compound & space group & system & theory & result \\
\hline
Y3Ir2Zn9 & Immm, #71 & neutral yttrium-site vacancy, at the Y-rich extreme & ML-PBEsol & formation energy E_f 3.3 eV \\
Ca2ZrSnN4 & P2/c & - & ML-HSE06 & predicted electronic band gap 2.6 eV \\
CrP (chromium phosphide) & P-6m2, #187 & - & ML-r2SCAN & intrinsic resistivity at 300 K 15 μΩ-cm \\
Sr2FePd3Bi4 & P-4m2, #115 & - & ML-r2SCAN & plasma frequency 2.9 eV \\